CoFe3Sb4 (P-3m1, No. 164) by ML-DFT (r2SCAN) → bulk modulus B_0 86 GPa
Ba2FeNiTi (C2/m, No. 12) by ML-DFT (r2SCAN) → bulk modulus B_0 21.7 GPa
Mn2Ni (I4/mmm, No. 139) by ML-DFT (r2SCAN) → bulk modulus B_0 117 GPa
Se5SnZr2 (P3m1, No. 156) by ML-r²SCAN+rVV10 → bulk modulus B_0 30.1 GPa
Au12La9Ta3WY3 (C2, No. 5) by ML-DFT (PBEsol) → bulk modulus B_0 84 GPa
Y3Rh3Al2Sn (Amm2) by ML-DFT (r2SCAN) → bulk modulus B_0 112 GPa
Cu4LaSb3Sr2 (P-4m2, No. 115) by ML-DFT (r2SCAN) → bulk modulus B_0 61 GPa
GeO32Pd12Sn2Tc (P1, No. 1) by ML-DFT (r2SCAN) → bulk modulus B_0 121 GPa
Ni2Mn3Pa(PO4)6 (P1) by ML-r²SCAN+U → bulk modulus B_0 132 GPa
BiC3Ni3ZnZr3 (Pm-3m, No. 221) by ML-r²SCAN+rVV10 → bulk modulus B_0 177 GPa
Ba4Na2O4W (Pmmn, No. 59) by ML-r²SCAN+rVV10 → bulk modulus B_0 34.4 GPa
CuPt3Y2Zr4 (P-4m2, No. 115) by ML-DFT (r2SCAN) → bulk modulus B_0 122 GPa
K2HfMo2O9 (P42/m) by ML-r²SCAN+U → bulk modulus B_0 34.4 GPa
HfZrSi2Sn5O14 (C2) by ML-r²SCAN+rVV10 → bulk modulus B_0 70 GPa
Al3BrLi4O12Si3 (P-43n, No. 218) by ML-DFT (r2SCAN) → bulk modulus B_0 64 GPa
CoIr3La8 (P4/mbm, No. 127) by ML-DFT (r2SCAN) → bulk modulus B_0 46.1 GPa